Estimated by a model fitted to DFT

Within estimated r2SCAN, magnesium-vacancy-assisted migration of magnesium-site sodium in MgO (Fm-3m, no. 225) (rock-salt, charge state -3) is found to have a migration barrier of 2 eV.

Within surrogate r2SCAN, interstitial iron (Feᵢ) diffusion in LiTaO₃ (R3c, no. 161) (rhombohedral, charge state +2) is found to have a migration barrier of 1.63 eV.

Within ML-estimated HSE06, interstitial nitrogen (Nᵢ) diffusion in HfO₂ (Pca2₁, no. 29) (polar orthorhombic, charge state -3) is found to have a migration barrier of 1.33 eV.

Within ML-predicted r2SCAN, carbon-vacancy-assisted migration of carbon-site zinc in SiC (P6₃mc, no. 186) (4H, charge state -4) is found to have a migration barrier of 4.1 eV.

N migration by the interstitial mechanism in ZrO2 (P21/c) (monoclinic, charge -1) was studied in ML-predicted r2SCAN, where its migration barrier equals 2.12 eV.

Within ML-r2SCAN, C migration by the interstitial mechanism in SiO2 (P3221) (α-quartz, charge -2) is found to have a migration barrier of 1.99 eV.

Tellurium-vacancy-assisted migration of tellurium-site bromine in ZnTe (F-43m, no. 216) (zinc-blende, charge state +3) was studied in ML-estimated r2SCAN, where its migration barrier equals 1.41 eV.

Within estimated r2SCAN, interstitial gold (Auᵢ) diffusion in Ge (Fd-3m, no. 227) (diamond-cubic, charge state +1) is found to have a migration barrier of 0.19 eV.

Within ML-estimated r2SCAN, carbon-vacancy-assisted migration of carbon-site tellurium in C (Fd-3m, no. 227) (diamond-cubic, charge state +1) is found to have a migration barrier of 10.55 eV.

Within ML-estimated r2SCAN, interstitial antimony (Sbᵢ) diffusion in ZnS (F-43m, no. 216) (zinc-blende, charge state -1) is found to have a migration barrier of 0.73 eV.

Within estimated HSE06, Cd migration by the interstitial mechanism in InP (F-43m) (zinc-blende, charge +2) is found to have a migration barrier of 0.63 eV.

Within ML-estimated r2SCAN, interstitial sulfur (Sᵢ) diffusion in GaN (P6₃mc, no. 186) (wurtzite, charge state -2) is found to have a migration barrier of 1.29 eV.

Interstitial tungsten (Wᵢ) diffusion in AlAs (F-43m, no. 216) (zinc-blende, charge state +1) was studied in ML-r2SCAN, where its migration barrier equals 1.49 eV.

Within estimated HSE06, titanium-vacancy-assisted migration of titanium-site nickel in TiO₂ (I4₁/amd, no. 141) (anatase, charge state +2) is found to have a migration barrier of 2.44 eV.

Gallium-vacancy-assisted migration of gallium-site sodium in GaAs (F-43m, no. 216) (zinc-blende, charge state -5) was studied in estimated HSE06, where its migration barrier equals 2.15 eV.

Interstitial sulfur (Sᵢ) diffusion in Y₂O₃ (Ia-3, no. 206) (bixbyite, charge state 0) was studied in surrogate HSE06, where its migration barrier equals 1.31 eV.

Within surrogate r2SCAN, Ge migration by the vacancy mechanism in W (Im-3m) (bcc, on W's site, paired with a vacancy of W) is found to have a migration barrier of 2.19 eV.

Within ML-predicted r2SCAN, molybdenum-vacancy-assisted migration of molybdenum-site boron in Mo (Im-3m, no. 229) (bcc) is found to have a migration barrier of 1.4 eV.

Within ML-predicted HSE06, interstitial tungsten (Wᵢ) diffusion in SnO (P4/nmm, no. 129) (tetragonal, charge state +4) is found to have a migration barrier of 1.47 eV.

Interstitial tantalum (Taᵢ) diffusion in ordered Si₀.₅Ge₀.₅ (F-43m, no. 216) (ordered zinc-blende, charge state +2) was studied in ML-predicted HSE06, where its migration barrier equals 2.17 eV.

Interstitial molybdenum (Moᵢ) diffusion in BeO (P6₃mc, no. 186) (wurtzite, charge state +2) was studied in ML-estimated r2SCAN, where its migration barrier equals 2.15 eV.

Within surrogate r2SCAN, interstitial zirconium (Zrᵢ) diffusion in WS₂ (P6₃/mmc, no. 194) (bulk 2H, charge state +4) is found to have a migration barrier of 1.44 eV.

Interstitial arsenic (Asᵢ) diffusion in Si₂N₂O (Cmc2₁, no. 36) (orthorhombic, charge state +3) was studied in ML-estimated r2SCAN, where its migration barrier equals 0.95 eV.

Within ML-predicted r2SCAN, silicon-vacancy-assisted migration of silicon-site magnesium in Si (Fd-3m, no. 227) (diamond-cubic, charge state -2) is found to have a migration barrier of 1.78 eV.

La migration by the interstitial mechanism in CaF2 (Fm-3m) (fluorite-type, charge +3) was studied in ML-estimated r2SCAN, where its migration barrier equals 3.03 eV.

Interstitial antimony (Sbᵢ) diffusion in CdTe (F-43m, no. 216) (zinc-blende, charge state +3) was studied in estimated HSE06, where its migration barrier equals 1.08 eV.

Within ML-predicted HSE06, interstitial arsenic (Asᵢ) diffusion in ZrSiO₄ (I4₁/amd, no. 141) (zircon-type, charge state +5) is found to have a migration barrier of 1.65 eV.

Within estimated r2SCAN, interstitial palladium (Pdᵢ) diffusion in YOF (R-3m, no. 166) (rhombohedral, charge state 0) is found to have a migration barrier of 1.3 eV.

Mn migration by the interstitial mechanism in HfZrO4 (Pc) (ordered ferroelectric, charge +2) was studied in estimated r2SCAN, where its migration barrier equals 2.36 eV.

Within surrogate r2SCAN, interstitial arsenic (Asᵢ) diffusion in Cu₂O (Pn-3m, no. 224) (cuprite, charge state +3) is found to have a migration barrier of 0.82 eV.

Boron-vacancy-assisted migration of boron-site zirconium in BAs (F-43m, no. 216) (zinc-blende, charge state -4) was studied in ML-r2SCAN, where its migration barrier equals 3.73 eV.

Within ML-estimated r2SCAN, interstitial nitrogen (Nᵢ) diffusion in GaP (F-43m, no. 216) (zinc-blende, charge state -2) is found to have a migration barrier of 1.4 eV.